1. Ba3WSb3 [Im-3m]: ML-r2SCAN+rVV10 B_0 36.9 GPa
2. ThCd2 [P6/mmm, hexagonal]: ML-DFT-r2SCAN Drude plasma energy ħΩ_p 4.56 eV